A fitted model's guesses for materials that may not exist (not calculations)

C13H9FOS (space group No. 4) / ML-r2SCAN+rVV10 shifted to the HSE06 gap / 589 nm absorption coefficient due to k-conserving transitions 0 per μm
ordered K0.5Rb0.5PbCl3 (space group No. 7) / ML-r2SCAN+rVV10 shifted to the HSE06 gap / 589 nm absorption coefficient due to k-conserving transitions 0 per μm
NSF3 (space group No. 63) / ML-r2SCAN+rVV10 shifted to the HSE06 gap / 589 nm absorption coefficient due to k-conserving transitions 0 per μm
FrAg3SeS (space group P1) / ML-r2SCAN+rVV10 shifted to the HSE06 gap / 589 nm absorption coefficient due to k-conserving transitions 0 per μm
H27C28SNO9 (space group Pnma) / ML-r2SCAN shifted to the HSE06 gap / 589 nm absorption coefficient due to k-conserving transitions 0 per μm
SrCaPtO3 (space group C2/m) / ML-r2SCAN shifted to the HSE06 gap / 589 nm absorption coefficient due to k-conserving transitions 0 per μm
RbCeI4 (space group No. 15) / ML-r2SCAN+U shifted to the HSE06 gap / 589 nm absorption coefficient due to k-conserving transitions 0 per μm
Ca2ZnN2 (space group No. 139) / ML-r2SCAN shifted to the HSE06 gap / 589 nm absorption coefficient due to k-conserving transitions 0 per μm
Y4Ti6GeO20 (space group No. 11) / ML-r2SCAN shifted to the HSE06 gap / 589 nm absorption coefficient due to k-conserving transitions 0 per μm
V3N5 (space group P21) / ML-r2SCAN shifted to the HSE06 gap / 589 nm absorption coefficient due to k-conserving transitions 23 per μm
C5H8O5Yb (space group No. 14) / ML-r2SCAN+rVV10 shifted to the HSE06 gap / 589 nm absorption coefficient due to k-conserving transitions 0 per μm
thallic sulfide (space group No. 164) / ML-r2SCAN+rVV10 shifted to the HSE06 gap / 589 nm absorption coefficient due to k-conserving transitions 18 per μm